formula & functional & remark & result \\
\hline
amorphous Sb18S63Se19 & ML-r²SCAN+D3 & a learned potential made the glass & predicted band gap Eg excluding band-tail states 1.44 eV \\
a-Mg–As–Te–Se (7 at.% Mg, 38 at.% As, 42 at.% Te and 13 at.% Se) & ML-HSE & a learned potential made the glass & predicted band gap Eg excluding band-tail states 1.57 eV \\
amorphous Mg54Si46 oxynitride with 23% N & ML-HSE & a learned potential made the glass & predicted bandgap with tail states 4.22 eV \\
a-Ga–As–Se (13 at.% Ga, 51 at.% As and 36 at.% Se) & ML-r²SCAN+D3 & a learned potential made the glass & predicted band gap Eg excluding band-tail states 1.46 eV \\
a-Ga–Si–Se (70 at.% Ga, 17 at.% Si and 13 at.% Se) & ML-HSE & a learned potential made the glass & predicted band gap Eg excluding band-tail states 1.90 eV \\
amorphous Ga16Si10S45Se29 & ML-HSE & a learned potential made the glass & predicted band gap Eg excluding band-tail states 2.34 eV \\
a-Ga–As–Sb–S (11 at.% Ga, 17 at.% As, 19 at.% Sb and 53 at.% S) & ML-r²SCAN+D3 & a learned potential made the glass & predicted band gap Eg excluding band-tail states 1.69 eV \\
a-Ge–Si–As–Se (17 at.% Ge, 12 at.% Si, 12 at.% As and 59 at.% Se) & ML-r²SCAN+D3 & a learned potential made the glass & predicted band gap Eg excluding band-tail states 1.80 eV \\